Short answer: ML-estimated highest zone-centre phonon frequency of Na2TmSbO5 is 760 cm⁻¹.